crystal & symmetry & method & ρ(300 K) [uOhm cm] \\
\hline
Ni$_{2}$P & P$\bar{6}$2m, hexagonal & ML-r2SCAN meta-GGA & 41.3 \\
TlHf$_{3}$S$_{6}$ & P$\bar{3}$m1, trigonal & ML-r2SCAN meta-GGA & 129 \\
Pd3SnSb & Cm & ML-r2SCAN meta-GGA & 21.0 \\
La$_{2}$Ni$_{3}$Si$_{5}$ & Ibam, orthorhombic & ML-r2SCAN meta-GGA & 31.5 \\
tulameenite (FePt$_{2}$Cu) & - & ML-DFT (PBEsol) & 5.7 \\
Sc$_{3}$CoGa$_{5}$ & P$\bar{6}$2m, hexagonal & ML-DFT (PBEsol) & 32.2 \\
CuP$_{2}$Se$_{6}$ & C2/c, monoclinic & ML-PBEsol + SOC & 130 \\
ScMn$_{2}$Fe$_{2}$Cu & P4mm, tetragonal & ML-r2SCAN meta-GGA & 45.9 \\
Zr$_{9}$Ta$_{6}$RhC$_{10}$ & P$\bar{3}$m1, trigonal & ML-r2SCAN meta-GGA & 41.4 \\
Sc$_{3}$AuS & Cmcm, orthorhombic & ML-r2SCAN meta-GGA & 72 \\
SrYTi$_{2}$O$_{6}$ & Pmn2$_{1}$, orthorhombic & ML-r2SCAN meta-GGA & 48 \\
SrAu$_{5}$In$_{2}$ & Immm, orthorhombic & ML-r2SCAN meta-GGA & 22.7 \\
LaNi2AsC & Cmcm & ML-r2SCAN meta-GGA & 37.1 \\
La$_{7}$In$_{2}$Ga$_{2}$Au$_{6}$ & C2/m, monoclinic & ML-r2SCAN meta-GGA & 139 \\
Ti$_{3}$RhIr$_{2}$ & Cmmm, orthorhombic & ML-r2SCAN meta-GGA & 28.3 \\